Surrogate-model predictions

With estimated r2SCAN+rVV10, we obtain for a ZrRu(111) (Pm3̄m)/AlAs(111)A (F4̄3m) stack (remark: this method failed a lab check: work of separation) a work of separation of 3.5 J/m².

With estimated r2SCAN+rVV10, we obtain for a TaB₂(101̄1) (P6/mmm)/KCl(110) (Fm3̄m) stack (remark: this method failed a lab check: work of separation) a work of separation of 0.5 J/m².

Calculations on Pnma LaAsTe(001) on I-42d AgGaSe2(110) with estimated r2SCAN+rVV10 yield a work of separation of 0.64 J/m².

With estimated r2SCAN+rVV10, we obtain for a PrOCl(001) (P4/nmm)/BaZnOS(010) (Cmcm) stack a work of separation of 0.46 J/m².

Calculations on a BaNbO₃(111) (Pm3̄m)/TeO₂(101) (P4₁2₁2) stack with estimated r2SCAN+rVV10 (remark: this method failed a lab check: work of separation) yield a work of separation of 3.09 J/m².

Calculations on Fd-3m PrPt2(100) on I41/amd ScVO4(101) with estimated r2SCAN+rVV10 (remark: this method failed a lab check: work of separation) yield a work of separation of 1.88 J/m².

Calculations on the Pd₂Si(112̄1)/Ta(110) interface with estimated r2SCAN+rVV10 (remark: this method has passed no lab check, and failed one on pairs that react) yield a work of separation of 4.04 J/m².

Calculations on P-4m2 CdZnTe2(112) [zincblende (110)] on F-43m AlSb(110) with estimated r2SCAN+rVV10 yield a work of separation of 1.17 J/m².

With estimated r2SCAN+rVV10, we obtain for Im-3m Mo(110) on Pm-3m NdZn(100) a work of separation of 3.55 J/m².

Calculations on a PdCoO₂(0001) (R3̄m)/Cu₂GeTe₃(010) (Imm2) stack with estimated r2SCAN+rVV10 yield a work of separation of 2.49 J/m².

Calculations on a PbS(110) (Fm3̄m)/Ca₂Nb₂O₇(110) (Fd3̄m) stack with estimated r2SCAN+rVV10 yield a work of separation of 0.49 J/m².

Calculations on a Be(0001) (P6₃/mmc)/InSb(111)A (F4̄3m) stack with estimated r2SCAN+rVV10 (remark: this method failed a lab check: work of separation) yield a work of separation of 0.95 J/m².

Calculations on a CaMoO₄(001) (I4₁/a)/ZnGa₂S₄(100) (I4̄) stack with estimated r2SCAN+rVV10 yield a work of separation of 0.33 J/m².

Calculations on P4/nmm InBi(001) on P6/mmm NbAu2(10-11) with estimated r2SCAN+rVV10 yield a work of separation of 1.48 J/m².

Calculations on a CaCrO₄(100) (I4₁/amd)/YVO₄(100) (I4₁/amd) stack with estimated r2SCAN+rVV10 yield a work of separation of 1.27 J/m².

With estimated r2SCAN+rVV10, we obtain for the SrVO₃(110)/Ta(110) interface (remark: this method has passed no lab check, and failed one on pairs that react) a work of separation of 2.75 J/m².

Calculations on P3121 AlAsO4(0001) on R-3m Ba3V2O8(0001) with estimated r2SCAN+rVV10 yield a work of separation of 1.33 J/m².

With estimated r2SCAN+rVV10, we obtain for a PdAs₂(100) (Pa3̄)/Hf(101̄1) (P6₃/mmc) stack a work of separation of 3.57 J/m².

With estimated r2SCAN+rVV10, we obtain for Mg(0001) on B-ended Ta2B(001) (CuAl2 structure) (remark: this method has passed no lab check, and failed one on pairs that react) a work of separation of 2.4 J/m².

Calculations on a TaN(101̄1) (P6̄m2)/Ge₂Sb₂Te₅(0001) (P3̄m1) stack with estimated r2SCAN+rVV10 (remark: this method failed a lab check: work of separation) yield a work of separation of 2.18 J/m².

With estimated r2SCAN+rVV10, we obtain for the TiAl-ended Ti₃AlC(111)/RuAl(110) interface (remark: this method has passed no lab check, and failed one on pairs that react) a work of separation of 4.83 J/m².

Calculations on an Al(100) (Fm3̄m)/Sc₅Si₃(101̄0) (P6₃/mcm) stack with estimated r2SCAN+rVV10 yield a work of separation of 2.57 J/m².

With estimated r2SCAN+rVV10, we obtain for a Lu(101̄1) (P6₃/mmc)/HfB₂(101̄1) (P6/mmm) stack a work of separation of 3.34 J/m².

Calculations on Pa-3 RuSe2(100) on Pm-3m BaZrO3(100) with estimated r2SCAN+rVV10 yield a work of separation of 0.75 J/m².

Calculations on Pm-3m TmAu(111) on P63mc KSnAs(10-10) with estimated r2SCAN+rVV10 (remark: this method failed a lab check: work of separation) yield a work of separation of 1.51 J/m².

With estimated r2SCAN+rVV10, we obtain for a Mg₂Si(110) (Fm3̄m)/ScPdSb(110) (F4̄3m) stack a work of separation of 2.05 J/m².

With estimated r2SCAN+rVV10, we obtain for Pnma YScO3(110) on R-3m Bi2Te2S(0001) a work of separation of 0.36 J/m².

Calculations on a Sb(0001) (R3̄m)/ScCl₃(0001) (R3̄) stack with estimated r2SCAN+rVV10 (remark: this method failed a lab check: work of separation) yield a work of separation of 0.21 J/m².

With estimated r2SCAN+rVV10, we obtain for a TaTe₄(100) (P4/mcc)/GeO₂(110) (P4₂/mnm) stack (remark: this method failed a lab check: work of separation) a work of separation of 0.47 J/m².

With estimated r2SCAN+rVV10, we obtain for Pm-3n Nb3Te(110) on P42/nmc ZrO2(001) (remark: this method failed a lab check: work of separation) a work of separation of 2.25 J/m².

With estimated r2SCAN+rVV10, we obtain for a Ti₂N(210) (P4₂/mnm)/Ti₃B₄(001) (Immm) stack a work of separation of 3.23 J/m².

Calculations on Ce(111) on YB6(111) (calcium hexaboride structure) with estimated r2SCAN+rVV10 (remark: this method has passed no lab check, and failed one on pairs that react) yield a work of separation of 2.48 J/m².